Cs2S4W (space group Pnma), temperature: 300
functional: ML-r2SCAN+rVV10
isotopically pure average lattice thermal conductivity at 300 K (r2SCAN, BTE): 0.41 W m-1 K-1

AgBe2GaSe2S2 (space group Cm)
functional: ML-r2SCAN+rVV10
isotopically pure average lattice thermal conductivity at 300 K (r2SCAN, BTE): 4.3 W m-1 K-1

InN2Sc (space group I4_1/amd), T = 300 K
functional: ML-DFT-r2SCAN
isotopically pure κ_ph: 11.2 W m-1 K-1

TaNb3Co8As4O24 (space group P1), at 300 K
functional: ML-r2SCAN+U
isotopically pure κ_ph: 2.69 W m-1 K-1

Br3CaNa (space group Pnma)
functional: ML-DFT-r2SCAN
isotopically pure average lattice thermal conductivity at 300 K (r2SCAN, BTE): 0.59 W m-1 K-1

O17Ra8Sb4 (space group Cm), temperature: 300
functional: ML-DFT-r2SCAN
isotopically pure average lattice thermal conductivity at 300 K (r2SCAN, BTE): 0.87 W m-1 K-1

Rb2PdSe2 (space group Immm), temperature: 300
functional: ML-r2SCAN+rVV10
isotopically pure average lattice thermal conductivity at 300 K (r2SCAN, BTE): 2.44 W m-1 K-1

BeMgTe4Zn2 (space group I-42m)
functional: ML-DFT-r2SCAN
isotopically pure average lattice thermal conductivity at 300 K (r2SCAN, BTE): 13.4 W m-1 K-1

MnPb3Te4 (space group Pm-3m), temperature: 300
functional: ML-r2SCAN+rVV10
isotopically pure average lattice thermal conductivity at 300 K (r2SCAN, BTE): 1.27 W m-1 K-1

Sc3TiCo4Ag8O16 (space group P-6c2), at 300 K
functional: ML-r2SCAN+U
isotopically pure κ_ph: 15.6 W m-1 K-1

C14H18ClNO2 (space group P-1), T = 300 K
functional: ML-DFT-r2SCAN
isotopically pure κ_ph: 1.39 W m-1 K-1

CaMgSeS (space group P63mc), temperature: 300
functional: ML-DFT-r2SCAN
isotopically pure average lattice thermal conductivity at 300 K (r2SCAN, BTE): 7.4 W m-1 K-1

As4B4SeZn (space group C2/m), T = 300 K
functional: ML-DFT-r2SCAN
isotopically pure κ_ph: 21.8 W m-1 K-1

Au3NiO6 (space group P-4), T = 300 K
functional: ML-r2SCAN+U
isotopically pure κ_ph: 14.0 W m-1 K-1

MgMoF5 (space group P21/c), at 300 K
functional: ML-r2SCAN+U
isotopically pure κ_ph: 4.2 W m-1 K-1

At4WZr (space group P1), T = 300 K
functional: ML-DFT-r2SCAN
isotopically pure κ_ph: 1.30 W m-1 K-1